Properties predicted by machine learning for possibly hypothetical materials (not simulated directly)

Crystal	Symmetry	Method	Result
LiSbP2O8	C2/m	ML-r2SCAN	electron band mass 0.9 m₀
ZnMgSiO4	Cmcm	ML-r2SCAN+U, with HSE06's ε∞	ε_s 9